Estimated by a model fitted to DFT

We ran ML-r²SCAN+rVV10 on a film of PtSb(10-11) (P63/mmc) on Zr3AlN(001) (Cmcm) and found that its work of separation W_sep is 3.6 J/m².
When a film of TbAsO4(100) (I41/amd) on YPO4(100) (I41/amd) is calculated with ML-r²SCAN+rVV10, the work of separation W_sep is 1.8 J/m².
We ran ML-r²SCAN+rVV10 on a film of Co2MnSi(111) (Fm-3m) on Ti2N(111) (P42/mnm) and found that its work of separation W_sep is 4.3 J/m².
We ran ML-r²SCAN+rVV10 on a film of CrB4(101) (Pnnm) on BaO(100) (Fm-3m) (remark: this method failed a lab check: work of separation) and found that its work of separation W_sep is 0.9 J/m².
We ran ML-r²SCAN+rVV10 on a film of CoSn(20-21) (P6/mmm) on AlB2(10-11) (P6/mmm) and found that its work of separation W_sep is 2.3 J/m².
When a film of Nb(110) (Im-3m) on Ta3B2(100) (P4/mbm) is calculated with ML-r²SCAN+rVV10, the work of separation W_sep is 5.1 J/m².
We ran ML-r²SCAN+rVV10 on a film of NbGa3(112) (I4/mmm) on TiSe(10-10) (P63/mmc) and found that its work of separation W_sep is 1.5 J/m².
When a film of CaWO4(112) (I41/a) on YOF(0001) (R-3m) is calculated with ML-r²SCAN+rVV10, the work of separation W_sep is 0.9 J/m².
We ran ML-r²SCAN+rVV10 on a film of TiRe(100) (Pm-3m) on LaBO3(101) (Pnma) (remark: this method failed a lab check: work of separation) and found that its work of separation W_sep is 1.4 J/m².
When C2/m Pt3Si(11-1) on Pnma YScO3(110) is calculated with ML-r²SCAN+rVV10 (remark: this method failed a lab check: work of separation), the work of separation W_sep is 2 J/m².
When a film of MoB2(10-14) (R-3m) on MgSe(100) (Fm-3m) is calculated with ML-r²SCAN+rVV10 (remark: this method failed a lab check: work of separation), the work of separation W_sep is 0.9 J/m².
We ran ML-r²SCAN+rVV10 on a film of CrB(010) (Cmcm) on Zr3Te(100) (I-4) and found that its work of separation W_sep is 4 J/m².
When a film of Cr2AlC(0001) (P63/mmc) on InSe(0001) (P63/mmc) is calculated with ML-r²SCAN+rVV10 (remark: this method failed a lab check: work of separation), the work of separation W_sep is 1.3 J/m².
When a film of NbC(100) (Fm-3m) on Na(110) (Im-3m) is calculated with ML-r²SCAN+rVV10, the work of separation W_sep is 1 J/m².
When a film of Hf3AlN(001) (Cmcm) on Cr3Si(110) (Pm-3n) is calculated with ML-r²SCAN+rVV10, the work of separation W_sep is 4.5 J/m².
We ran ML-r²SCAN+rVV10 on a film of Al(111) (Fm-3m) on Pr2O2Se(0001) (P-3m1) (remark: this method failed a lab check: work of separation) and found that its work of separation W_sep is 1.2 J/m².